Estimates, from a fitted model

Columns: ML-estimated highest phonon frequency [cm⁻¹]; ML-estimated enthalpy of formation [eV per atom]; ML-estimated Debye temperature Θ_D [kelvin]
O4PRb3 is 1000 -2.48 248
KBrCl6 is 410 -0.64 148
MgNNd2 is 370 -0.82 241
CuH5C5.82Ru0.18Se is 3100 0.13 245
Ba2CoMo0.5W0.5O6 is 820 -2.59 375
Lu7CsO11 is 670 -3.71 352
ZnSe0.3S0.7 is 320 -1.00 317
HgLu6C10N20 is 2200 -0.63 300
Cu4Gd3Ge4 is 250 -0.63 331
Fe4In3TbO12 is 690 -2.07 499
ZrCo2O4 is 710 -2.33 476
K0.95Cs0.05I is 110 -1.70 126
Nd2Ge2O7 is 840 -2.90 435
Cu3Ti4BaO12 is 740 -2.61 552
CoTeCl is 310 -0.53 214
monoclinic BrVOF4 (P2_1/c) is 1000 -2.03 215
GaRb5O4 is 540 -1.64 202
Er0.74Ca0.26MnO3 is 660 -2.96 508
CaBa2SeO6 is 750 -2.52 449
ordered Si0.5Sn0.5O2 is 1000 -2.50 571
AgKO13Si3Ti3 is 1100 -2.94 512
Zn5Se8 is 240 -0.59 239
InBa2SbO6 is 750 -2.51 477
Na7Zr6CF32 is 800 -3.61 314